Estimates from a network trained on simulations (not simulated directly):

| crystal | functional | remark | work of separation [J/m²] |
|---|---|---|---|
| Al3Sc (111) in contact with ZrSi (111) | ML-r2SCAN+rVV10 | this method failed a lab check | 2.44 |
| Cd (0001) in contact with LaAlO3 (10−10) | ML-r2SCAN+rVV10 | this method failed a lab check | 0.58 |
| Y (0001) in contact with AlF3 (10−10) | ML-r2SCAN+rVV10 | this method failed a lab check | 1.49 |
| Os(0001) on MoC(10−11) (tungsten carbide structure) | ML-r2SCAN+rVV10 | this method failed a lab check | 4.63 |
| Bi (0001) in contact with TiSi-terminated Ti5Si3 (10−11) | ML-r2SCAN+rVV10 | this method failed a lab check | 1.47 |
| NiAl (110) in contact with anatase-structured TiO2 (101) | ML-r2SCAN+rVV10 | this method failed a lab check | 0.85 |
| Sb (0001) in contact with VN (110) | ML-r2SCAN+rVV10 | this method failed a lab check | 1.16 |
| Bi(0001) on MoC(10−11) (tungsten carbide structure) | ML-r2SCAN+rVV10 | this method failed a lab check | 1.30 |
| Re(0001) on Nb2C(01−12) (anti-CdI2 structure) | ML-r2SCAN+rVV10 | this method failed a lab check | 4.11 |
| Be (0001) in contact with ZrN (110) | ML-r2SCAN+rVV10 | this method failed a lab check | 2.99 |
| Cu(111) on SrMoO4(112) (scheelite structure) | ML-r2SCAN+rVV10 | this method failed a lab check | 0.70 |
| Ni (001) in contact with Ti2N (111) | ML-r2SCAN+rVV10 | this method failed a lab check | 3.91 |
| AgMg (110) in contact with polar orthorhombic hafnia-structured ZrO2 (210) | ML-r2SCAN+rVV10 | this method failed a lab check | 1.28 |
| Au (111) in contact with LaInO3 (010) | ML-r2SCAN+rVV10 | this method failed a lab check | 1.47 |
| Ca (001) in contact with α-cristobalite-structured SiO2 (111) | ML-r2SCAN+rVV10 | this method failed a lab check | 1.62 |
| Pt (001) in contact with HfN (110) | ML-r2SCAN+rVV10 | this method failed a lab check | 4.72 |
| CuAu (101) in contact with Ca-terminated CaZrO3 (010) | ML-r2SCAN+rVV10 | this method failed a lab check | 0.98 |
| Cu(001) on O-ended PdCoO2(0001) (delafossite structure) | ML-r2SCAN+rVV10 | this method failed a lab check | 2.95 |
| Ga(010) on CaO(110) (rock salt structure) | ML-r2SCAN+rVV10 | this method failed a lab check | 1.49 |
| Bi (0001) in contact with LiTaO3 (10−10) | ML-r2SCAN+rVV10 | this method failed a lab check | 0.30 |
| V (110) in contact with YF3 (010) | ML-r2SCAN+rVV10 | this method failed a lab check | 0.73 |
| Tl (0001) in contact with TiSi (110) | ML-r2SCAN+rVV10 | this method failed a lab check | 1.17 |
| Sb (0001) in contact with NiSi (210) | ML-r2SCAN+rVV10 | this method failed a lab check | 1.09 |
| Pt3Sn (111) in contact with Ta2C (01−12) | ML-r2SCAN+rVV10 | this method failed a lab check | 4.07 |
| K (110) in contact with ThO2 (111) | ML-r2SCAN+rVV10 | this method failed a lab check | 0.27 |
| Sn (100) in contact with Zr-terminated CaZrO3 (010) | ML-r2SCAN+rVV10 | this method failed a lab check | 0.69 |
| Au (001) in contact with CaWO4 (112) | ML-r2SCAN+rVV10 | this method failed a lab check | 0.52 |
| RuAl(110) on Ta-ended Ta2B(001) (CuAl2 structure) | ML-r2SCAN+rVV10 | this method failed a lab check | 5.12 |
| Co (0001) in contact with YSi (010) | ML-r2SCAN+rVV10 | this method failed a lab check | 2.71 |
| Al3Sc(111) on SrO(001) (rock salt structure) | ML-r2SCAN+rVV10 | this method failed a lab check | 0.93 |
| Tl (0001) in contact with AlPO4 (10−12) | ML-r2SCAN+rVV10 | this method failed a lab check | 0.24 |
| Ti (0001) in contact with MgTiO3 (0001) | ML-r2SCAN+rVV10 | this method failed a lab check | 2.79 |